In addition, the ML-estimated Debye characteristic temperature of Rh₆LuGe₆ is 360 K. For the model, DySbRu gets an ML-estimated Debye temperature of 267 K.